# Learned estimates of DFT results for known or invented materials

ML-r²SCAN+rVV10 with HSE06 band edges run on ruthenium(10-10)–1L gallium telluride interface (remark: this method failed a lab check) finished: n-type Schottky barrier = 0.83 eV
ML-r²SCAN+rVV10 with HSE06 band edges run on titanium(10-11)–1L zirconium diselenide interface (remark: this method failed a lab check) finished: n-type Schottky barrier = 0.41 eV
ML-r²SCAN+rVV10 with HSE06 band edges run on copper(100)–1L tin monosulfide interface (remark: this method failed a lab check) finished: n-type Schottky barrier = 0.76 eV
ML-r²SCAN+rVV10 with HSE06 band edges run on hafnium(0001)–1L bismuth oxyiodide interface (remark: this method failed a lab check) finished: n-type Schottky barrier = -0.71 eV
ML-r²SCAN+rVV10 with HSE06 band edges run on monolayer MoSSe (S side down) on V(110) (remark: this method failed a lab check) finished: n-type Schottky barrier = 0.77 eV
ML-r²SCAN+rVV10 with HSE06 band edges run on zirconium carbide (100)–1L bismuth telluride interface (remark: this method failed a lab check) finished: n-type Schottky barrier = -0.75 eV
ML-r²SCAN+rVV10 with HSE06 band edges run on gold(110)–1L bismuth oxybromide interface (remark: this method failed a lab check) finished: n-type Schottky barrier = -0.28 eV
ML-r²SCAN+rVV10 with HSE06 band edges run on lead(110)–1L antimonene interface (remark: this method failed a lab check) finished: n-type Schottky barrier = 0.64 eV